Estimated by a model fitted to DFT

ML-estimated r²SCAN+rVV10 gives a film of ZrPtGe(001) (Pnma) on Pm(0001) (P63/mmc) a work of separation per unit area of 3.3 J m-2. ML-estimated r²SCAN+rVV10 predicts that a film of TaSi2(10-10) (P6422) on Pd3Sn(100) (Pm-3m) has a work of separation per unit area of 4 J m-2. ML-estimated r²SCAN+rVV10 predicts that Pm-3m Ni3Ge(100) on P-1 CaGe2O5(100) (remark: this method failed a lab check: work of separation) has a work of separation per unit area of 1.8 J m-2. ML-estimated r²SCAN+rVV10 predicts that a film of HfH2(112) (I4/mmm) on Rh(111) (Fm-3m) has a work of separation per unit area of 4 J m-2. ML-estimated r²SCAN+rVV10 gives P-3m1 Co2AlSi2(0001) on R-3m Sr2NBr(0001) (remark: this method failed a lab check: work of separation) a work of separation per unit area of 0.3 J m-2. ML-estimated r²SCAN+rVV10 gives a film of BaCl2(001) (Pnma) on CdTe(111)A (F-43m) a work of separation per unit area of 0.5 J m-2. ML-estimated r²SCAN+rVV10 gives a film of LaB6(111) (Pm-3m) on SrCaSi(101) (Pnma) (remark: this method failed a lab check: work of separation) a work of separation per unit area of 1.3 J m-2. ML-estimated r²SCAN+rVV10 gives a film of TaB2(10-11) (P6/mmm) on ErNiSb(110) (F-43m) (remark: this method failed a lab check: work of separation) a work of separation per unit area of 2.4 J m-2. ML-estimated r²SCAN+rVV10 gives I41/amd Mo2N(101) on Pm-3m ThRh3(111) a work of separation per unit area of 4.2 J m-2. ML-estimated r²SCAN+rVV10 predicts that P-62m TaN(10-10) on I41/amd TiO2(101) (remark: this method failed a lab check: work of separation) has a work of separation per unit area of 2.8 J m-2. ML-estimated r²SCAN+rVV10 gives a film of ZrW2(110) (Fd-3m) on ZrB12(100) (Fm-3m) a work of separation per unit area of 5.6 J m-2. ML-estimated r²SCAN+rVV10 predicts that a film of PtGe(001) (Pnma) on Sn2S3(001) (Pnma) (remark: this method failed a lab check: work of separation) has a work of separation per unit area of 0.6 J m-2. ML-estimated r²SCAN+rVV10 predicts that a film of CoGe2(110) (Cmce) on RbDyO2(0001) (R-3m) (remark: this method failed a lab check: work of separation) has a work of separation per unit area of 0.5 J m-2. ML-estimated r²SCAN+rVV10 predicts that a film of BaTi2O5(10-1) (C2) on NaCl(110) (Fm-3m) has a work of separation per unit area of 0.9 J m-2. ML-estimated r²SCAN+rVV10 predicts that the Ir(001)–GaPO4(01−12) interface (remark: this method failed a lab check: a work of adhesion's change between two substrates) has an interface separation energy of 1.1 J m-2. ML-estimated r²SCAN+rVV10 gives Fm-3m KF(100) on Pnma Sn2S3(001) a work of separation per unit area of 0.2 J m-2.